## ordered CuBr0.5Cl1.5 (C2/m)
ML-r²SCAN+U+rVV10 results
mh*: 2.89 mₑ

## Bi2MgO6(110) [P42/mnm] covered by Ag(111) [Fm-3m]
ML-r²SCAN+rVV10 with HSE06 band edges results
remark: this method failed a lab check
n-type SBH: -0.78 eV

## BN4PrSi2 (I-4), point defect Mg_i
an ML model of the study of a defect (r²SCAN+rVV10, against HSE06's band edges) results
remark: further charges may be stable
defect formation energy (DFE) with EF at the center of the band gap, under defect-favoring growth conditions: 4.08 eV

## K-Al-Ga-Pt compound K8Al21Ga3Pt8 (P-43m), (110) facet
ML-r²SCAN+rVV10 results
work function Φ: 2.98 eV

## Mn3Mg on amorphous Al2O3 with 2 O/nm² between them
ML-r2SCAN results
remark: a learned potential made the glass
W_sep (unrelaxed): 2.20 J m⁻²

## Ca-Sn compound CaSn2 (R-3m)
ML-r2SCAN results
plasma frequency: 1.70 eV

## La2TaTe3 (Cm)
ML-r2SCAN results
ħω_p (r²SCAN): 1.69 eV

## bilayer LaGeI
ML-r²SCAN+rVV10 results
remark: this method failed a lab check
work of adhesion: 0.230 J m⁻²

## Ba3Cd5Te8 (P-1)
ML-r²SCAN and r²SCAN+rVV10 results
high-frequency relative permittivity: 7.18

## Mg-Co-Rh-Ga compound MgCoRhGa (F-43m), (110) facet
ML-RPBE results
RPBE Ead(COOH): -1.20 eV

## F5H2Tl2 (P-1)
ML-r2SCAN results
predicted Eg: 2.79 eV

## Ag48PbS23 (silver lead sulfide) (Amm2)
ML-r2SCAN results
B0: 50.0 GPa

## C10H24N2O4 (C2/m)
ML-r²SCAN+rVV10 results
electron band mass: 2.9 mₑ

## AlPdAg (P1), (-211) surface
ML-r2SCAN results
surface energy: 1.25 J m⁻²

## Ca4Al3GaS10 (calcium aluminum gallium sulfide) (C2), (100) facet
ML-r²SCAN+rVV10 results
valence band maximum below the vacuum level: 5.96 eV

## amorphous silicon zirconium oxynitride (Si0.76Zr0.24O1.31N0.46)
ML-r²SCAN+rVV10 results
remark: a learned potential made the glass
ΔE_form: -2.54 eV/atom